Surrogate-model predictions

estimated hybrid DFT (HSE06) run on 4H-SiC, complex formed by a Ti substitutional on Si and a Co interstitial defect (remark: shallow levels aren't counted) finished: (0/-) CTL below the CBM = 0.36 eV
estimated hybrid DFT (HSE06) run on ordered Hf0.5Zr0.5O2 (space group Pc), complex formed by Hf on the Zr site and a vacant O site, ordered mixed crystal (remark: shallow levels aren't counted) finished: (+/0) CTL below the CBM = 1.69 eV